Surrogate-model predictions

ML-r2SCAN+rVV10 gives cubic Cu₃Au(110) grown on chalcopyrite CaGeN₂(001) (remark: this method failed a lab check: work of separation) a W_sep of 1.98 J/m2.
ML-r2SCAN+rVV10 gives rhombohedral BaSiF₆(101̄0) grown on cubic Tl₂PtCl₆(100) a W_sep of 0.41 J/m2.
ML-r2SCAN+rVV10 gives tetragonal FePt(100) grown on tetragonal ZnCN₂(110) (remark: this method failed a lab check: work of separation) a W_sep of 1.2 J/m2.
ML-r2SCAN+rVV10 gives R-3m LaCuO2(01-12) on P-1 Nb2Se9(001) a W_sep of 0.38 J/m2.
ML-r2SCAN+rVV10 gives Pm-3m MgPd(111) on P6/mmm ThIr5(0001) a W_sep of 3.7 J/m2.
ML-r2SCAN+rVV10 predicts that hexagonal WSe₂(0001) grown on cubic AlP(100) has a W_sep of 0.36 J/m2.
ML-r2SCAN+rVV10 predicts that P42/n Nb3Si(100) on P6/mmm FeSn(20-21) has a W_sep of 2.9 J/m2.
ML-r2SCAN+rVV10 predicts that tetragonal V₃B₂(110) grown on bcc Cr(110) has a W_sep of 6.52 J/m2.
ML-r2SCAN+rVV10 gives 3C-Ag(100) grown on cubic MgAu(100) a W_sep of 2.08 J/m2.
ML-r2SCAN+rVV10 gives cubic Nb₃Sn(111) grown on hexagonal LaGa₂(0001) a W_sep of 3.73 J/m2.
ML-r2SCAN+rVV10 gives cubic LuMg(100) grown on A15 Nb₃Au(100) a W_sep of 3.49 J/m2.
ML-r2SCAN+rVV10 predicts that orthorhombic Sn₂S₃(101) grown on orthorhombic La₃TaO₇(001) has a W_sep of 0.63 J/m2.
ML-r2SCAN+rVV10 gives hexagonal LaCu₂(0001) grown on rhombohedral BiI₃(011̄2) (remark: this method failed a lab check: work of separation) a W_sep of 2.02 J/m2.
ML-r2SCAN+rVV10 gives cubic Cu₃NbS₄(110) grown on cubic LaAlO₃(110) a W_sep of 1.14 J/m2.
ML-r2SCAN+rVV10 predicts that Fm-3m Au(110) on I4/mcm Nb5Ge3(110) has a W_sep of 3.43 J/m2.
ML-r2SCAN+rVV10 gives cubic ScPt(110) grown on orthorhombic perovskite LaCrO₃(001) (remark: this method failed a lab check: work of separation) a W_sep of 2.74 J/m2.
ML-r2SCAN+rVV10 gives cubic TiN(100) grown on tetragonal WSi₂(001) a W_sep of 1.64 J/m2.
ML-r2SCAN+rVV10 predicts that Zr(0001)/ReB₂(112̄0) (remark: this method has passed no lab check, and failed one on pairs that react) has a W_sep of 5.28 J/m2.
ML-r2SCAN+rVV10 gives zircon-type HfSiO₄(100) grown on cubic TiNiSn(110) a W_sep of 1.66 J/m2.
ML-r2SCAN+rVV10 gives rhombohedral PdCoO₂(011̄5) grown on cubic MgS(100) (remark: this method failed a lab check: work of separation) a W_sep of 1.59 J/m2.
ML-r2SCAN+rVV10 gives B1 HoS(100) grown on cubic LaSn₃(100) a W_sep of 1.18 J/m2.
ML-r2SCAN+rVV10 predicts that tetragonal Ta₂Ni(211) grown on cubic Li₂Se(110) (remark: this method failed a lab check: work of separation) has a W_sep of 1.37 J/m2.
ML-r2SCAN+rVV10 gives cubic Pd₃Sn(111) grown on tetragonal La₂Pd₂O₅(100) (remark: this method failed a lab check: work of separation) a W_sep of 1.06 J/m2.
ML-r2SCAN+rVV10 gives P63/mmc Mo2GaC(0001) on Fd-3m HfMo2(110) a W_sep of 5.12 J/m2.